Q: What does ML-r2SCAN with HSE06 band edges give for GaN (000-1) contacted by Zr3Fe (remark: this method failed a lab check)?
A: The electron Schottky barrier is 0.38 eV.

Q: What does ML-HSE06 with spin–orbit coupling give for InxAl1−xAs (x = 0.6875)/In0.75Ga0.25As0.5625P0.4375 on In0.625Al0.375As(001) (remark: this method failed a lab check)?
A: The valence band lineup (In0.6875Al0.3125As measured from In0.75Ga0.25As0.5625P0.4375) is 0.01 eV.

Task: estimate the ML-r²SCAN result for Ti3ScN3 (space group Cmcm).
Answer: electrical resistivity at 300 K 42.7 micro-ohm cm

Task: estimate the ML-r2SCAN+rVV10 result for Ga54Te20S26 glass (at.%) (remark: a learned potential made the glass).
Answer: energy of formation -0.41 eV per atom

Task: estimate the ML-r2SCAN+rVV10 result for the (021) surface of RbBeScSe3 (space group Cmcm).
Answer: IP 4.93 eV

Task: estimate the ML-r2SCAN+rVV10 result for ML GaTe supported on Pb (110).
Answer: rigid work of separation 0.32 J/m2

Q: What does ML-r²SCAN give for CGe2O6(1 1 -1) surface (space group C2/c)?
A: The surface energy per unit area is 0.50 J/m2.

Q: What does ML-r²SCAN give for InAlS2 (space group P3m1)?
A: The static relative permittivity is 14.2.

Task: estimate the ML-r2SCAN+rVV10 result for a cubic Pt (110)/tetragonal InPS4 (100) junction (remark: this method failed a lab check).
Answer: work of separation 1.97 J/m2

Q: What does ML-r²SCAN give for BaCu3Ge2 (space group P6/mmm)?
A: The ΔH_f is -0.14 eV per atom.

Q: What does ML-r2SCAN+rVV10 give for Bi7TlTe8 (space group Fm-3m)?
A: The modulus of rigidity is 20.2 GPa.

Task: estimate the ML-r2SCAN with HSE06 band edges result for a fluorine substitutional on oxygen (FO) in In2Ga3O6N (space group P-4) (remark: further charges may be stable).
Answer: (+/0) donor level above the valence band 2.51 eV